Formula & Space group & Theory & Remark & Result \\
\hline
Cr2PSe2 & R-3m & ML-r2SCAN+rVV10 & - & modulus of rigidity 28.3 GPa \\
SrTe4Y2 & #62 & ML-r²SCAN & - & high-frequency dielectric constant ε∞ (r2SCAN) 7.51 \\
P4PtRh(010) slab & #14 & ML-r²SCAN & - & surface energy per unit area 1.42 J m⁻² \\
Ba0.5Sr0.5HfO3/SrHf0.5Sn0.5O3 heterojunction, strained to SrTiO3 (001) & - & an ML model of a dielectric-dependent hybrid with spin–orbit coupling & this method failed a lab check & conduction band offset ΔEc (positive if lower in Ba0.5Sr0.5HfO3) 0.80 eV \\
In0.1875Ga0.8125As0.5625P0.4375/In0.5625Ga0.4375As0.0625P0.9375 heterojunction, strained to GaAs (110) & - & ML-HSE06 with spin–orbit coupling & this method failed a lab check & valence band offset ΔEv (positive if lower in In0.5625Ga0.4375As0.0625P0.9375) 0.20 eV \\
F6GaMnSn & #149 & ML-r2SCAN+U and HSE06 & - & static relative permittivity 21.0 \\
glassy Si0.56Sc0.36Al0.08O1.78 & - & ML-r²SCAN & a learned potential made the glass & estimated energy gap including band tails 4.30 eV \\
Ga4La2Ni3Si & #115 & ML-r²SCAN & - & plasma frequency ωp 3.99 eV \\
Al5Sb3Se3 & Pmm2 & ML-r2SCANh & - & static relative permittivity 9.4 \\
Bi2O11Si4 & #84 & ML-r²SCAN & - & modulus of rigidity 23.9 GPa \\
glassy Ge0.25Sb0.31S0.44 & - & ML-r²SCAN & a learned potential made the glass & DC dielectric constant 20.4 \\
Al5Co4Zn & #123 & ML-r²SCAN & - & K0 153 GPa \\
In4Rh4Y3 & #71 & ML-r²SCAN & - & heat of formation -0.69 eV per atom \\
interface between CaTi and a-HfO2 & - & ML-r²SCAN & a learned potential made the glass & ideal work of separation with unrelaxed surfaces 3.20 J m⁻² \\
W(110) bonded to Ta2C(0001) & - & ML-r2SCAN+rVV10 & this method failed a lab check & interfacial work of separation 6.18 J m⁻² \\
interface between Hf3Pb and a-Al2O3, with 7 interfacial O atoms per nm² & - & ML-r²SCAN & a learned potential made the glass; this method failed a lab check & effective work function of the metal on the dielectric 3.77 eV \\
C12Mo9Ti2Zr & #187 & ML-r²SCAN & - & modulus of rigidity 224 GPa \\
Mo2C on ZnSe(110) & - & ML-r²SCAN & - & interfacial energy σ 1.80 J m⁻² \\
Li2MgO8W2 & #38 & ML-r²SCAN & - & hole mass 3.3 m_e \\
BiAlOS2 & Pbcm & ML-r²SCAN & - & optical dielectric constant 7.22 \\
InAs/AlGaSb (Al content 25%) heterojunction, strained to GaAs (001) & - & ML-HSE06 with spin–orbit coupling & this method failed a lab check & conduction band offset ΔEc (positive if lower in InAs) 0.73 eV \\
C24Mn15Ta4V5 & #75 & ML-r²SCAN & - & modulus of rigidity 173 GPa \\
B6Hf4Zr3 & #180 & ML-r²SCAN & - & modulus of rigidity 119 GPa \\
Hf3La6O2 & #115 & ML-PBEsol with spin–orbit coupling & - & room-temperature resistivity 115 μΩ·cm \\